Estimates from a network trained on simulations for real and hypothetical materials (not simulated directly)

According to ML-DFT-r2SCAN, YRh$_4$Al$_3$ (R$\bar{3}$m, No. 166) has a Drude plasma energy ħΩ_p of 3.75 eV. According to ML-DFT-r2SCAN, Ca$_3$Ti$_{16}$C$_3$N$_8$ (Pm$\bar{3}$m, No. 221) has an unscreened plasma frequency ω$_p$ from the r²SCAN functional of 2.48 eV. According to ML-r²SCAN+rVV10, Ba$_7$SrZr$_8$As$_{16}$ (P1, No. 1) has a Drude plasma energy ħΩ_p of 1.00 eV. At the ML-DFT-r2SCAN level, Sc$_8$Ga$_5$Cu$_2$Ni$_4$Pt$_{13}$ (P$\bar{6}$m2, No. 187) shows a Drude plasma energy ħΩ_p of 2.86 eV. At the ML-DFT-r2SCAN level, Sc$_5$RuGa$_4$ (P4/mmm, No. 123) shows a Drude plasma energy ħΩ_p of 3.37 eV. According to ML-DFT-r2SCAN, HfNiIrGa (P$\bar{6}$m2, No. 187) has a Drude plasma energy ħΩ_p of 3.45 eV. According to ML-DFT-r2SCAN, ScHfAu (P4mm, No. 99) has a Drude plasma energy ħΩ_p of 3.77 eV. According to ML-DFT-r2SCAN, NiInS2 (Cc) has a Drude plasma energy ħΩ_p of 0.47 eV. At the ML-DFT-r2SCAN level, Ru$_2$Rh$_5$Pt$_5$ (C2/m, No. 12) shows a Drude plasma energy ħΩ_p of 4.94 eV. According to ML-DFT-r2SCAN, tetragonal Ir2PrB2N (I4/mmm) has a Drude plasma energy ħΩ_p of 3.90 eV. At the ML-r²SCAN, from the Fermi surface level, MoAs (Pm$\bar{3}$m, No. 221) shows an average plasma frequency of 5.66 eV. At the ML-DFT-r2SCAN level, Sr$_2$Ti$_2$Nb$_6$Al$_3$Fe$_3$ (P3, No. 143) shows a Drude plasma energy ħΩ_p of 2.13 eV.